Source of all values: a machine-learned model estimating the named method's output, not calculations or measurements. Some random noise has been added.

With the estimated HSE06 functional, the binding energy (positive if they attract) (between neutral defects) for ruthenium in an interstitial position neighboring silicon incorporated on the oxygen sublattice (Ru_i–Si_O) in HfO2 (hafnium oxide) (No. 29) works out to 4.1 eV.
With exchange and correlation described by estimated HSE06, the defect-defect binding energy for one cobalt atom in place of a host Te atom in the first coordination shell of cadmium substituting for Te in ML MoTe<sub>2</sub> (remark: all defects neutral) is 1.0 eV.
The short answer is that the estimated HSE06 Eb (neutral defects, isolated defects minus complex) for a chromium interstitial defect next to indium on the aluminum site (Crᵢ–In_Al) in aluminum arsenide (AlAs) is about 0.7 eV.
Evaluating the complex binding energy (isolated defects minus complex) for neutral pair from neutral constituents for Ta_Ti–Au_i in rutile titanium dioxide (P42/mnm) with estimated HSE06 gives about 1.9 eV.
